Estimates, from a fitted model

Table. ML-estimated energy gap [eV].
Ba2ZnGe2Cl0.1S5.9O, 3.37
WO2.94S0.06 (P-421m), 2.66
K3Ga3Si7O20, 6.67
CuGa0.99Sn0.01S2, 2.42
Pt6Se5I2, 1.12
Li0.72Na3.28WO5 (P-1), 3.91
CsTe1.96Ti0.04O6, 1.48
Ag2PPt3S6 (Fmmm), 1.51
Tm0.7Sm0.3GaS3, 2.46
Ca0.99Eu0.01As3, 0.89
AlAgSnSe4, 1.78
Au0.52Co0.48N, 0.87
GaH3, 5.73
Li2Tb2EuPS7, 2.06
Mo0.8S0.2O2, 2.01
BaCdCl4 (Pbcn), 5.50
K0.4Cs3.6HgSe4HO0.5 (P21/c), 1.71
NiAs1.96P0.04O4, 3.16
PrZnNF2, 3.30
BiTe3As, 0.27
CePtS3, 0.84
Ba2Er2Se5, 2.27
TeCl9N, 2.58
PPtS, 1.22
CdSiAg2Se4, 2.01
Rb0.5Sr0.6Ge1.5In0.4N3, 2.83
Ge(GaSe2)2, 1.99
Na6Sn2O7, 3.61
EuFe2BiO6 (Pnma), 1.86
EuIn0.6Bi0.4O3, 2.51
MoS0.9Hg0.1Se, 1.24
Mn2S7Y2, 1.51